Task: estimate the ML-RPBE result for a (10-12) slab of hexagonal MoOs6 intermetallic (space group P6_3/m).
Answer: E_ad of H using RPBE -0.6 eV

Task: estimate the ML model of the study of adsorption in HSE06 (starting from r2SCAN's structures) result for a (001)-oriented tetragonal KSb2P2O6 surface (space group P4/mmm).
Answer: adsorption energy E_ads of O at the HSE06 level 1.8 eV

Task: estimate the ML model of the study of adsorption in HSE06 (starting from r2SCAN's structures) result for a (010) slab of orthorhombic Ca2FeScO5 (calcium iron scandium oxide) (space group Pmc2_1).
Answer: HSE06 adsorption energy of CO -0.5 eV

Task: estimate the ML model of the study of adsorption in HSE06 (starting from r2SCAN's structures) result for the (010) surface of Cu2CdGeSe4 (space group Pmn21).
Answer: adsorption energy E_ads of H at the HSE06 level 1.2 eV

Q: What does an ML model of the study of adsorption in HSE06+D4 (starting from r2SCAN's structures) give for a (100) slab of monoclinic CoU2S5 (cobalt uranium sulfide) (space group C2/c)?
A: The E_ads(N) from HSE06+D4 is 0.6 eV.

Task: estimate the ML model of the study of adsorption in HSE06+D4 (starting from r2SCAN's structures) result for a (01-15) slab of rhombohedral Y3Ga4Se (yttrium gallium selenide) (space group R-3m).
Answer: E_ads(H) from HSE06+D4 -0.6 eV

Q: What does an ML model of the study of adsorption in HSE06 (starting from r2SCAN+rVV10's structures) give for a (311)-oriented cubic GeC surface (space group F-43m)?
A: The adsorption energy E_ads of S at the HSE06 level is -1.6 eV.

Task: estimate the ML-RPBE result for the (001) surface of BaAl2SiO6 (space group C2/c).
Answer: RPBE E_ad(CO) -0.1 eV